Machine-learning estimates, not calculations

At the estimated r²SCAN+rVV10 level, cubic CdSe(100)/Mg3NF3(100) shows a W_sep of 0.77 J m⁻². At the estimated r²SCAN+rVV10 level, LaMg3(110)/OsP2(010) (remark: this method failed a lab check: work of separation) shows a W_sep of 2.7 J m⁻². According to estimated r²SCAN+rVV10, NbSe3(001)/HfC(100) has a W_sep of 0.79 J m⁻². At the estimated r²SCAN+rVV10 level, WSi2(101)/cubic SrZrO3(100) (remark: this method failed a lab check: work of separation) shows a W_sep of 1.85 J m⁻². According to estimated r²SCAN+rVV10, ScGe2(021)/HoHg(100) has a W_sep of 2.81 J m⁻². According to estimated r²SCAN+rVV10, NdZn(100)/hexagonal CdSe(11-20) (remark: this method failed a lab check: work of separation) has a W_sep of 1.73 J m⁻². According to estimated r²SCAN+rVV10, P42/mnm SnO2(101) on P21/m TiS3(001) has a W_sep of 0.36 J m⁻². At the estimated r²SCAN+rVV10 level, ScGe(010)/TiO2(112) [I41/amd] (remark: this method failed a lab check: work of separation) shows a W_sep of 1.82 J m⁻². At the estimated r²SCAN+rVV10 level, CrO2(110)/SnTe(110) (remark: this method failed a lab check: work of separation) shows a W_sep of 0.98 J m⁻². According to estimated r²SCAN+rVV10, Bi(0001)/Ti3InN(111) has a W_sep of 1.22 J m⁻². At the estimated r²SCAN+rVV10 level, NbSe2(0001)/CaTi2O4(010) shows a W_sep of 1.32 J m⁻². According to estimated r²SCAN+rVV10, P21/c NdCuS2(001) on Cmc21 Ag2GeS3(100) has a W_sep of 0.65 J m⁻². At the estimated r²SCAN+rVV10 level, SrSn(111)/RhSi(110) shows a W_sep of 1.64 J m⁻². According to estimated r²SCAN+rVV10, I4/mmm Sr2ZnN2(001) on I4/mcm Ba3TiS5(001) has a W_sep of 0.56 J m⁻². At the estimated r²SCAN+rVV10 level, LaGa2(10-11)/CuAl2(110) shows a W_sep of 1.97 J m⁻². According to estimated r²SCAN+rVV10, ScAs(100)/TiIr3(100) has a W_sep of 3.98 J m⁻².